Q: What does ML-r²SCAN+rVV10 with HSE06 band edges give for a D019 Ti3Al (0001)/thortveitite-type In2Si2O7 (010) stack (remark: this method failed a lab check)?
A: The Schottky barrier Φ_n is 0.4 eV.

Q: What does ML-r²SCAN+rVV10 with HSE06 band edges give for a monoclinic Ni3Sn4 (001)/chalcopyrite CaGeN2 (001) stack (remark: this method failed a lab check)?
A: The Schottky barrier Φ_n is 2.5 eV.

Task: estimate the ML-r²SCAN+rVV10 with HSE06 band edges result for a cubic HfW2 (110)/tetragonal ThOS (001) stack (remark: this method failed a lab check).
Answer: Schottky barrier Φ_n -0.2 eV

Q: What does ML-r²SCAN+rVV10 with HSE06 band edges give for P6/mmm YSi2(11-20) on R-3m YOF(0001), fit 2 (remark: this method failed a lab check)?
A: The Schottky barrier Φ_n is 2.2 eV.

Q: What does ML-r²SCAN+rVV10 with HSE06 band edges give for Pm-3m AuZn(110) on I-42m Cu2CdSiTe4(110) (remark: this method failed a lab check)?
A: The Schottky barrier Φ_n is 0.6 eV.

Task: estimate the ML-r²SCAN+rVV10 with HSE06 band edges result for a cubic YB6 (111)/cubic ZnS (110) stack (remark: this method failed a lab check).
Answer: Schottky barrier Φ_n 1.2 eV

Q: What does ML-r²SCAN+rVV10 with HSE06 band edges give for a tetragonal WSi2 (101)/tetragonal BaCu2O2 (001) stack (remark: this method failed a lab check)?
A: The Schottky barrier Φ_n is 1.0 eV.

Task: estimate the ML-r²SCAN+rVV10 with HSE06 band edges result for P-3m1 Sc2C(01-11) on P4/nmm SnO(001) (remark: this method failed a lab check).
Answer: Schottky barrier Φ_n -0.3 eV